Estimates, from a fitted model

# ML-estimated highest optical phonon frequency [cm⁻¹]; ML-estimated bulk modulus [GPa]; ML-estimated linear thermal expansion coefficient [ppm/°C]; ML-estimated volume per atom [Å³ per atom]
Au1 Co2 K1 = 284 50.0 19.3 21.2
O4 Pd1 Si1 = 955 60 8.6 12.13
Co1 Pd1 Sb1 = 227 139 15.1 15.76
N1 Na1 Se1 Zr1 = 503 77 14.2 17.63
HSc(CN2)2 = 3369 45.5 13.1 12.35
H4 Na2 O8 Si1 Te1 = 2367 46.7 20.4 10.41
Ce2ZnPd2 [P4/mbm] = 175 73 14.3 22.3
NNa4ClO4 = 1348 28.4 35.6 14.99
SnSe0.99O0.01 = 196 33.0 16.5 26.7
Li2 O9 Si4 = 1143 86 9.6 10.99
F6 Rb2 Ti1 = 636 24.2 26.9 16.41
Ga6 Ho1 = 257 71 17.0 18.98
Sr4Se3S [R-3m] = 203 48.6 14.5 29.5
Si0.84Ge0.16 = 511 92 3.2 20.4
O6 Os1 Sm2 Zn1 = 675 170 8.5 12.12
CaHC3N2 = 3068 43.5 16.2 11.99